Machine-learning estimates, not calculations

| Formula | Case | Theory | Binding energy (Fermi level at the conduction band's bottom) [eV] |
|---|---|---|---|
| monoclinic HfO2 | W on Hf's site next to interstitial Cu | surrogate HSE06 | 0.7 |